Estimated by a model fitted to DFT

- crystalline InGaZnO4, with Ga and Zn ordered in rows, Ag on Ga's site next to Sn on Ga's site: ML-estimated HSE06 binding energy (positive if they attract) (between neutral defects) 2.59 eV
- wurtzite GaN [P63mc], nearest-neighbor pair of interstitial H and Y replacing a Ga atom: estimated HSE06 neutral-state association energy 0.54 eV
- theta-Al2O3, C-on-O substitution with a vacancy left by a missing O atom as its nearest neighbour: ML-predicted HSE06 binding energy (Fermi level at mid-gap) 1.35 eV
- zinc-blende CdTe [F-43m], Mn_Cd substitutional defect directly beside substitutional K on the Cd site: surrogate HSE06 Fermi-level-dependent binding energy at the conduction band's bottom -0.1 eV
- 4H-SiC [P63mc], substitutional Sn on the C site with Be substituting for Si as its nearest neighbour: estimated HSE06 fixed-charge binding energy (q = -1) 2.12 eV
- monoclinic HfO2, In on Hf's site next to Y on Hf's site: surrogate HSE06 complex binding energy with E_F at mid-gap -0.15 eV
- wurtzite BeO, Hf on Be's site next to Se on O's site: surrogate HSE06 binding energy associated with Hf_Be(+1) + Se_O(0) → Hf_Be–Se_O(+1) 0.84 eV
- low quartz (SiO2), Sn on Si's site next to interstitial Fe: estimated HSE06 energy released by the reaction Sn_Si(0) + Fe_i(+1) → Sn_Si–Fe_i(+1) 0.32 eV
- zinc-blende ZnS, complex of As at a Zn site and substitutional Nb on the Zn sublattice: ML-estimated HSE06 charge-conserving binding energy for As_Zn(-1) + Nb_Zn(0) → As_Zn–Nb_Zn(-1) 0.46 eV
- diamond, Au_C-Li_i complex: surrogate HSE06 neutral binding energy 5.8 eV
- monoclinic ZrO2 [P21/c], La_Zr-K_i pair: estimated HSE06 binding energy when E_F lies at mid-gap 0.37 eV
- HfZrO4 [Pc], single N interstitial directly beside Ge at a site normally held by Zr, an ordered alloy: ML-estimated HSE06 binding energy (positive if they attract) (between neutral defects) 0.66 eV
- Si-I, Ag_Si substitutional defect in the first coordination shell of As substituting for Si: ML-HSE06 binding energy (positive if they attract) (Ag_Si(-2) + As_Si(+1) → Ag_Si–As_Si(-1)) 1.35 eV
- tetragonal rutile SnO2, Al atom occupying a Sn site paired with an extra, interstitial Be atom: surrogate HSE06 stabilization energy of the pair in Al_Sn(-1) + Be_i(+2) → Al_Sn–Be_i(+1) 1.45 eV
- wurtzite AlN [P63mc], 1NN complex of Lu substituting for Al with a single K atom replacing Al: ML-HSE06 reaction energy gain for K_Al(0) + Lu_Al(0) → K_Al–Lu_Al(0) 0.31 eV
- bulk 2H-WS2, P_S-Ta_W pair: estimated HSE06 complex binding energy, P_S(0) + Ta_W(-1) → P_S–Ta_W(-1) -0.11 eV
- zinc-blende GaAs [F-43m], nearest-neighbor pair of an As vacancy and Cl on the As site: ML-estimated HSE06 binding energy when E_F lies at the valence band's top -0.27 eV
- rutile GeO2, Na on Ge's site next to P on O's site: ML-estimated HSE06 equilibrium binding energy at the valence band's top 5.77 eV
- 2H-MoS2 [P63/mmc], oxygen at a sulfur site paired with selenium replacing a sulfur atom: surrogate HSE06 binding energy (attraction positive) for O_S(0) + Se_S(0) → O_S–Se_S(0) 0.01 eV
- α-Ge, nearest-neighbour pair of O substituting for Ge and Be at an interstitial site: ML-estimated HSE06 binding energy (Fermi level at the conduction band's bottom) 2.04 eV
- bulk hexagonal BN, one C atom in place of a host B atom in the first coordination shell of the La-on-B substitution: ML-predicted HSE06 defect-pair binding energy for C_B(+1) + La_B(+1) → C_B–La_B(+2) 0.24 eV
- rhombohedral LaAlO3 [R-3c], Re occupying one La site and one N atom in place of a host O atom on neighbouring sites: ML-HSE06 energy released by the reaction N_O(-1) + Re_La(+1) → N_O–Re_La(0) 0.85 eV
- ZB InP, Ga on P's site next to Sn on In's site: estimated HSE06 pair binding energy (Ga_P(-2) + Sn_In(+1) → Ga_P–Sn_In(-1)) 1 eV
- zinc-blende ZnSe, first-neighbour pair formed by the V_Zn defect and substitutional S on the Se site: ML-HSE06 binding energy (positive if they attract) (S_Se(0) + v_Zn(0) → S_Se–v_Zn(0)) 0.35 eV